Surrogate-model predictions for real and hypothetical materials.

Compound & Symmetry & Method & Hole effective mass [mₑ] \\
\hline
RuSO3 & R-3, No. 148 & ML-r²SCAN+U & 4.0 \\